These calculated values have been blurred a little, so none is exact.

The value we adopt for the approximate r²SCAN metastable (+/2+) CTL above the VBM of As on Si's site next to interstitial Cl in diamond cubic Si (Fd-3m) is 0.1 eV.
The approximate HSE06 data give the metastable (+/2+) CTL above the VBM for a complex of strontium incorporated on the zirconium sublattice and carbon incorporated on the oxygen sublattice (SrZr–CO) in baddeleyite (zirconium oxide) as 3.7 eV.
The approximate HSE06 result for the metastable (0/+) CTL above the VBM of a vacancy of Ga next to interstitial H in InGaZnO4 (P2/m, an ordered alloy) (remark: the host may rearrange around v_Ga–H_i(+1); the host may rearrange around v_Ga–H_i(0)) is about 1.1 eV.
Approximate r²SCAN predicts the metastable (2−/−) CTL above the VBM for a complex of scandium incorporated on the hafnium sublattice and lanthanum incorporated on the zirconium sublattice (ScHf–LaZr) in monoclinic ordered Hf₀.₅Zr₀.₅O₂ (Pc, compositionally ordered alloy) to be -0.3 eV.
